Estimated by a model fitted to DFT

{"compound": "Fd-3m LuRh2(110)/P6_3/mmc Ti2GaC(0001) interface", "method": "ML-estimated r²SCAN+rVV10", "work of separation [J m-2]": 4.65}
{"compound": "R-3m LiPb(11-20)/Fm-3m LuS(100) interface", "method": "ML-estimated r²SCAN+rVV10", "work of separation [J m-2]": 0.82}
{"compound": "Fm-3m Co(100)/P6_3/mmc SrCuAs(0001) interface", "method": "ML-estimated r²SCAN+rVV10", "remark": "this method failed a lab check: work of separation", "work of separation [J m-2]": 0.86}
{"compound": "Fmmm Rb2P3(001)/I-42d AgInTe2(001) interface", "method": "ML-estimated r²SCAN+rVV10", "work of separation [J m-2]": 0.64}
{"compound": "P-6m2 WC(10-11)/R-3m NaInS2(10-11) interface", "method": "ML-estimated r²SCAN+rVV10", "remark": "this method failed a lab check: work of separation", "work of separation [J m-2]": 1.61}
{"compound": "Pnma Ba3GeO(010)/Fm-3m NaCl(100) interface", "method": "ML-estimated r²SCAN+rVV10", "work of separation [J m-2]": 0.37}
{"compound": "R-3c Al2O3(0001)/P6_3/mmc YSF(0001) interface", "method": "ML-estimated r²SCAN+rVV10", "work of separation [J m-2]": 1.73}
{"compound": "P4_2/nmc HfO2(001)/Pnma GdAlO3(100) interface", "method": "ML-estimated r²SCAN+rVV10", "work of separation [J m-2]": 2.23}